# Machine-learning estimates for possibly hypothetical materials (not first-principles results)

Calculations on Al10 Ge2 Ho3 O28 Y3 (P-1) with ML-r2SCAN yield an E_form of -3.35 eV per atom.

With ML-r2SCAN, we obtain for Lu1 N2 Nd1 (Pna21) an E_form of -1.68 eV per atom.

Calculations on C1 Fe2 Mo3 Zn1 (Fd-3m) with ML-r2SCAN yield an E_form of -0.01 eV per atom.

Calculations on ZrTaVO6 (P42nm) with ML-r²SCAN+U yield an E_form of -3.25 eV per atom.